Estimated by a model fitted to DFT

When cubic Co$_2$MnGa(100) on top of cubic PtIn$_2$(111) is calculated with estimated r2SCAN+rVV10, the work of separation is 2.6 J/m².

We ran estimated r2SCAN+rVV10 on Zr(0001) on BaSO4(100) (baryte structure) (remark: this method failed a lab check: a work of adhesion's change between two substrates) and found that its work of separation is 1.2 J/m².

We ran estimated r2SCAN+rVV10 on tetragonal CuAlS$_2$(110) on top of hexagonal MnTe(10-12) and found that its work of separation is 0.5 J/m².

When Pnma NiSi(011) on I41/amd CaCrO4(110) is calculated with estimated r2SCAN+rVV10 (remark: this method failed a lab check: work of separation), the work of separation is 1.7 J/m².

When tetragonal TiAl(101) on top of hexagonal YCu$_5$(10-10) is calculated with estimated r2SCAN+rVV10, the work of separation is 3 J/m².

We ran estimated r2SCAN+rVV10 on orthorhombic Pd$_7$Se$_4$(110) on top of hexagonal ZrNi$_3$(10-11) and found that its work of separation is 3.7 J/m².

When tetragonal Hf$_3$Ge$_2$(100) on top of cubic YAg(111) is calculated with estimated r2SCAN+rVV10, the work of separation is 2.7 J/m².

We ran estimated r2SCAN+rVV10 on cubic FeSi(100) on top of cubic KHgF$_3$(110) and found that its work of separation is 2.2 J/m².